Predictions of a model fitted to DFT for real and hypothetical materials (not calculations):

ML-r²SCAN+rVV10 predicts that BiGaO$_2$(CO$_3$) (C2/m) has a predicted electronic band gap of 3.72 eV.
ML-DFT (r2SCAN) gives melt-quenched amorphous Si$_{0.69}$Sc$_{0.31}$O$_{1.56}$N$_{0.19}$ (remark: a learned potential made the glass) a predicted band gap including tail states of 3.60 eV.
ML-r²SCAN+rVV10 gives amorphous Ge63N21Ti16 oxide (remark: a learned potential made the glass) a tensile modulus of 49.9 GPa.
ML-DFT (r2SCAN) predicts that Na$_3$Pu$_7$Mg$_3$Nb$_4$GaN$_{20}$ (R3) has a predicted electronic band gap of 0.20 eV.
ML-HSE06+SOC gives In0.3125Ga0.6875As0.75P0.25/ZnSe0.5625Te0.4375 on GaAs(110) (remark: this method failed a lab check) a ΔE$_v$ (In$_{0.3125}$Ga$_{0.6875}$As$_{0.75}$P$_{0.25}$ relative to ZnSe$_{0.5625}$Te$_{0.4375}$) of 0.26 eV.
ML-DFT (r2SCAN) gives PrRhGe (Pnma) a plasma energy ħω_p of 2.84 eV.
ML-r²SCAN+rVV10 predicts that melt-quenched amorphous H$_{0.6}$Si$_{0.4}$ (2.048 g/cc) (remark: a learned potential made the glass) has a ΔE$_f$ of 0.16 eV/atom.
ML-r²SCAN+rVV10 gives bilayer ZnBr$_2$ (remark: this method failed a lab check) a reversible work of separation per unit interface area of 0.189 J/m².
ML-DFT (r2SCAN) predicts that a neutral Sr vacancy in Sr$_3$MgPtO$_6$ (R$\bar{3}$c) (Sr-rich regime) has a ΔE$_f$ of 7.97 eV.
ML-DFT (r2SCAN) gives BaCaAlNbO$_6$ (F$\bar{4}$3m) a modulus of rigidity (G) of 109 GPa.
ML-DFT (r2SCAN) gives a neutral Cu vacancy in Sc$_3$Cu$_{20}$Hf$_6$ (Fm$\bar{3}$m) (Cu-rich regime) a ΔE$_f$ of 1.02 eV.
ML-DFT (r2SCAN) predicts that S at infinite dilution in omega-hafnium has a solution energy relative to the elemental solute of -0.55 eV.